Learned estimates of DFT results for known or invented materials (not calculations)

ML-r2SCAN run on Y2ZrTa9C4Se8 (space group Cmmm) finished: formation energy = -1.05 eV per atom
ML-RPBE run on (001) Be4ZnSiC4 surface (space group P-4m2) finished: adsorption energy of C by RPBE = 3.09 eV
ML-r2SCAN run on AlSb2 (space group Pa-3) finished: resistivity at 300 K = 32.9 μΩ cm
ML-r2SCAN run on ZrRu2 on AlGaN2(10-10) finished: interface energy = 0.93 J/m²
ML-r²SCAN+U+rVV10 run on Tl2HgMnBr6 (space group C2/m) finished: estimated band gap = 1.75 eV
ML-r2SCAN run on ZrMn2RhB (space group P4/mmm) finished: bulk modulus = 141 GPa
ML-r²SCAN, averaged at 300 K, over all directions run on SrAg2GeS4 (space group I-42m) finished: mean hole mass = 0.51 mₑ
ML-r2SCAN run on (211) Nb4B surface (space group P4/nbm) finished: surface energy = 2.60 J/m²
ML-r2SCAN run on Ni2Bi (space group Fm-3m) finished: shear modulus = 29.4 GPa
ML-r2SCAN run on CaHo2O4 (space group Pnma), Ca–Ho antisite pair, charge: 0 finished: energy to exchange two nearby atoms = 0.76 eV
ML-r²SCAN with HSE06's shift run on silicon aluminum zirconium oxynitride glass (Si0.53Al0.26Zr0.21O0.626N0.829) (remark: a learned potential made the glass; this method failed a lab check) finished: estimated Tauc gap = 3.70 eV
ML-HSE06 run on SrCa2H3IBr2 (space group P-1) finished: electronic permittivity = 3.56